Surrogate-model predictions

Crystal  Theory  Remark  Work per unit area to separate the interface into two free surfaces [J m⁻²]
rhombohedral GeTe(11-20) with a cubic BeS(110) overlayer  estimated r2SCAN+rVV10  -  0.3
I4/mmm Pr2O2Te(103) on R-3m RbNdS2(10-14)  estimated r2SCAN+rVV10  -  0.92
trigonal HfSe2(0001) with a bcc W(110) overlayer  estimated r2SCAN+rVV10  this method failed a lab check: work of separation  1.12
cubic Mg3NF3(100) with an orthorhombic Pd3S(111) overlayer  estimated r2SCAN+rVV10  this method failed a lab check: work of separation  1.42